{"compound": "K2Pt(CN)4H2", "space_group": "I4/m", "method": "ML-r2SCAN meta-GGA", "effective mass of electrons [m₀]": 0.92}